Crystal & Symmetry & Theory & Predicted band gap [eV] \\
\hline
LiCa4In3 & Im-3m & ML-r2SCAN meta-GGA & 0.00 \\
BaZrPtAs$_2$ & C2/c, #15 & ML-r2SCAN meta-GGA & 0.00 \\
lutetium oxyfluoride (LuOF) & Pmn2$_1$, #31 & ML-r2SCAN meta-GGA & 5.25 \\
AlZr3SnSiSe3 & P-4m2 & ML-r2SCAN meta-GGA & 0.00 \\